Values estimated by a neural network for materials that may not exist (not simulated directly):

## C13H14Br2CoO2 in Imm2
ML-HSE06 results
electronic permittivity: 2.85

## tetragonal NbRu (101)/D019 trititanium aluminide (10-10), fit 3
ML-r2SCAN+rVV10 results
remark: this method failed a lab check
work of separation: 4.59 J/m²

## Sc(NH3)2Br3 in P-1
an ML model of an optimally tuned hybrid results
predicted band gap: 6.13 eV

## Na3Li3Co2F12 in Ia-3d, at 300 K
ML-r2SCAN+U results
isotopically pure lattice thermal conductivity: 1.88 W/(m K)

## La2Cu2Se3S in P21
ML-r2SCAN results
electron effective mass: 0.66 electron masses

## glassy Al0.72Si0.28O1.45N0.13
an ML model of a learned potential results
density: 2.78 g/cm³

## ScIr/Ga2AsP (001) contact
ML-r2SCAN results
interface energy: 0.56 J/m²

## LiCdP in P4/nmm
ML-G0W0 with spin-orbit coupling results
predicted band gap: 1.52 eV

## cesium vanadium oxide (CsV2O3) in R-3m
ML-r2SCAN results
hole mass: 2.24 m_e

## glassy In2O3-GeO2-ZrO2-SnO2 (molar ratio 56.2:25:12.5:6.2)
ML-r2SCAN+rVV10 results
remark: a learned potential made the glass
formation energy: -1.94 eV/atom

## indium (101) bonded to tantalum monoboride (101) (CrB type)
ML-r2SCAN+rVV10 results
remark: this method failed a lab check
work of separation: 2.32 J/m²

## indium bismuthide/gallium nitride (000-1) contact
ML-r2SCAN with HSE06 band edges results
remark: this method failed a lab check
electron barrier: 1.81 eV

## glassy Sb38S38Se24
an ML model of a learned potential results
density: 4.50 g/cm³

## (100)-oriented Na5NCl2 surface in Immm
ML-r2SCAN results
surface energy: 0.30 J/m²

## BaLaNbO5 in Pna21
ML-r2SCAN+rVV10 results
predicted band gap: 3.66 eV

## Sc2O3 (scandium(III) oxide) in Pbcn, (211) surface plane
ML-r2SCAN results
surface energy: 1.51 J/m²

## Ag2CdSnSeS3 in Cm, Ni_Sn center
ML-DD-RSH-CAM results
remark: further charges may be stable
transition level above valence band (+1/0): 0.01 eV

## Ba0.5Pb0.5Hf0.25Sn0.75O3/KNb0.5Sb0.5O3 heterostructure on K0.5Ag0.5TaO3(001)
an ML model of a dielectric-dependent hybrid + spin-orbit coupling results
remark: this method failed a lab check
electron barrier from the first layer into the second: -0.22 eV

## HfPd3 on GaP(001)
ML-r2SCAN results
interface energy: 1.18 J/m²

## Ge2As2Se6 in R-3
ML-HSE06+D3 results
formation energy: -0.16 eV per atom

## lithium lanthanum arsenide (Li6LaAs3) in P63mc, Zr_La center
ML-r2SCAN+rVV10 with HSE06 band edges results
remark: further charges may be stable
transition level above valence band (+1/0): 1.00 eV

## BaSr3GaAs3Au4Se12 in P4cc
ML-r2SCAN results
bulk modulus: 30.9 GPa

## C13H11N3O5 in P21, Va_O center, in the growth limit that most favours this defect
ML-r2SCAN with HSE06 band edges results
remark: further charges may be stable
formation energy with Fermi level in mid gap: 0.51 eV

## Th10Si2Ni3Se16 in R-3m
ML-r2SCAN+D4 results
bulk modulus: 69 GPa